Estimates, from a fitted model

ML-estimated elastic constant C11 [gigapascals]
Yb7Ta16: 162
Be1.94Co0.06SiO4: 319
Ru4TmSb12: 177
TiGe: 228
K3FeO6H6: 58
PbMoF8: 46.6
LiClO3 (lithium chlorate): 52
InH3 (indigane): 31.5
Fe0.9977Au0.0023: 229
Rb2PtBr6 (rubidium hexabromoplatinate): 20.5
AlCuRu: 251
VN0.8As0.2: 420
Mg3Ga2Si3O12: 279
Ta5B2P: 467
CrBiS4: 99
Co0.4Fe0.6: 251
Yb0.4Lu0.6VO4: 251
CaTlCl5: 24.5
Mo3Sb6.19Te0.81: 184
MoC (molybdenum monocarbide): 618
NiLi2Si3O8: 150
InAsO4 (indium(III) arsenate) (I-4): 118
Ti4Gd4Ba3B2S20: 91
Ag3S2: 86